# Predictions of a model fitted to DFT for materials that may not exist (not first-principles results)

a-ZrO2 covered by BaY, interfacial oxygen 2 nm⁻²; ML-r2SCAN (remark: a learned potential made the glass); unrelaxed work of separation: 3.7 J/m²
a-ZrO2 covered by NiW, interfacial oxygen 4.5 nm⁻²; ML-r2SCAN (remark: a learned potential made the glass); unrelaxed work of separation: 3.1 J/m²
a-SiO2 covered by largely disordered La3Pt; ML-r2SCAN (remark: a learned potential made the glass); unrelaxed work of separation: 3.2 J/m²
a-ZrO2 covered by crystalline Ti3HfC4; ML-r2SCAN (remark: a learned potential made the glass); unrelaxed work of separation: 2.0 J/m²
a-Al2O3 covered by Be3Pt; ML-r2SCAN (remark: a learned potential made the glass); unrelaxed work of separation: 2.9 J/m²
a-HfO2 covered by Zr3Be; ML-r2SCAN (remark: a learned potential made the glass); unrelaxed work of separation: 3.7 J/m²
AgW on amorphous HfO2; ML-r2SCAN (remark: a learned potential made the glass); unrelaxed work of separation: 0.9 J/m²
a-ZrO2 covered by In3Pt; ML-r2SCAN (remark: a learned potential made the glass); unrelaxed work of separation: 0.5 J/m²
a-ZrO2 covered by crystalline LuN, interfacial oxygen 7 nm⁻²; ML-r2SCAN (remark: a learned potential made the glass); unrelaxed work of separation: 4.0 J/m²
a-Al2O3 covered by crystalline Mo3VN4; ML-r2SCAN (remark: a learned potential made the glass); unrelaxed work of separation: 1.4 J/m²
a-Al2O3 covered by HfSr; ML-r2SCAN (remark: a learned potential made the glass); unrelaxed work of separation: 2.5 J/m²
Zn3Ti on amorphous SiO2; ML-r2SCAN (remark: a learned potential made the glass); unrelaxed work of separation: 0.4 J/m²
a-ZrO2 covered by crystalline W3NbC4; ML-r2SCAN (remark: a learned potential made the glass); unrelaxed work of separation: 1.7 J/m²
a-SiO2 covered by crystalline NbTaC2; ML-r2SCAN (remark: a learned potential made the glass); unrelaxed work of separation: 0.9 J/m²
a-HfO2 covered by BaSn, interfacial oxygen 2 nm⁻²; ML-r2SCAN (remark: a learned potential made the glass); unrelaxed work of separation: 2.3 J/m²
a-ZrO2 covered by crystalline Ta3MoN4; ML-r2SCAN (remark: a learned potential made the glass); unrelaxed work of separation: 1.4 J/m²
a-ZrO2 covered by Zr3Au, interfacial oxygen 4.5 nm⁻²; ML-r2SCAN (remark: a learned potential made the glass); unrelaxed work of separation: 3.9 J/m²
a-HfSiO4 covered by NiRe, interfacial oxygen 4.5 nm⁻²; ML-r2SCAN (remark: a learned potential made the glass); unrelaxed work of separation: 1.4 J/m²
Ni3Sc on amorphous ZrO2 with 4.5 O/nm² between them; ML-r2SCAN (remark: a learned potential made the glass); unrelaxed work of separation: 4.0 J/m²
a-HfO2 covered by Sn3Mo; ML-r2SCAN (remark: a learned potential made the glass); unrelaxed work of separation: 0.5 J/m²
a-HfO2 covered by AuZr, interfacial oxygen 2 nm⁻²; ML-r2SCAN (remark: a learned potential made the glass); unrelaxed work of separation: 3.6 J/m²
crystalline NbZrC2 on amorphous HfSiO4 with 4.5 O/nm² between them; ML-r2SCAN (remark: a learned potential made the glass); unrelaxed work of separation: 2.0 J/m²
a-Al2O3 covered by W3Mg, interfacial oxygen 2 nm⁻²; ML-r2SCAN (remark: a learned potential made the glass); unrelaxed work of separation: 2.5 J/m²
a-Al2O3 covered by crystalline BeNb, interfacial oxygen 2 nm⁻²; ML-r2SCAN (remark: a learned potential made the glass); unrelaxed work of separation: 2.8 J/m²